Crystal; Symmetry; Functional; Atomization energy per atom with SOC [eV per atom]
Al8Te8RhSe5; P3m1; ML-r²SCAN+rVV10; 3.64